Learned estimates of DFT results for possibly hypothetical materials

| Formula | Symmetry | Theory | Result |
|---|---|---|---|
| CaMg9In3 | C2/m | ML-r²SCAN | αs (opaque sample) 20 % |
| bcc cesium(110)/cubic titanium carbide (100) stack | - | ML-r²SCAN+rVV10 | interfacial contact potential -2.5 eV |